Machine-learning estimates for possibly hypothetical materials:

ML-r2SCAN gives Au4Be3 (R3) an ε2^inter(1 eV) of 43.3.
ML-r2SCAN+rVV10 predicts that Sr₄ZnSi₂NiIr₂ (P3̄m1) has an ε2^inter(1 eV) of 17.5.
ML-r2SCAN predicts that TeSb₂B₂C (I4₁/amd) has an ε2^inter(1 eV) of 11.0.
ML-r2SCAN gives ScNi7Te6Pt14Au2 (P3) an ε2^inter(1 eV) of 41.0.
ML-r2SCAN gives SrScPd (P4/nmm) an ε2^inter(1 eV) of 22.2.
ML-r2SCAN predicts that La₂TiRh₄Bi₃ (P4̄m2) has an ε2^inter(1 eV) of 25.8.
ML-r2SCAN gives Y4Fe6Ni6Ag2Ge13 (P4/mmm) an ε2^inter(1 eV) of 35.1.
ML-r2SCAN+rVV10 gives Ag₅AuS₄ (C2/m) an ε2^inter(1 eV) of 8.4.
ML-r2SCAN predicts that NiPtSn₄ (P4/mmm) has an ε2^inter(1 eV) of 22.8.
ML-r2SCAN gives RuPd₄Ag (P2/m) an ε2^inter(1 eV) of 62.
ML-r2SCAN predicts that Hf6AuGa (Pm-3) has an ε2^inter(1 eV) of 49.7.
ML-r2SCAN gives Sr2AlGe3 (Fmmm) an ε2^inter(1 eV) of 24.0.
ML-r2SCAN gives Ca₈Y₁₆Al₂₁Hg₃ (P4/mmm) an ε2^inter(1 eV) of 33.5.
ML-r2SCAN gives In₅Ga₄Bi₂ (C2/m) an ε2^inter(1 eV) of 81.
ML-r2SCAN gives SrPdPt (Imma) an ε2^inter(1 eV) of 28.9.
ML-r2SCAN gives SrCa₁₃CuSi₃Au₉ (Fmmm) an ε2^inter(1 eV) of 30.2.
ML-r2SCAN predicts that Ti₂MoIr (P4/mmm) has an ε2^inter(1 eV) of 35.7.
ML-r2SCAN predicts that Sr₃V₅In₁₀Cu₃ (Pnna) has an ε2^inter(1 eV) of 30.4.
ML-r2SCAN gives PdSc₂Cu (R3̄m) an ε2^inter(1 eV) of 12.6.
ML-r2SCAN predicts that Y₄Au₃ (R3̄m) has an ε2^inter(1 eV) of 38.0.
ML-r2SCAN gives K₆Hf₁₂N₁₇ (P2/m) an ε2^inter(1 eV) of 0.94.
ML-r2SCAN gives ZnGe₃Sn₄ (Imm2) an ε2^inter(1 eV) of 14.4.
ML-r2SCAN predicts that Ca2AgLa3Pd4 (P-4m2) has an ε2^inter(1 eV) of 29.3.
ML-r2SCAN predicts that BaTeRhP₂ (I4̄m2) has an ε2^inter(1 eV) of 12.4.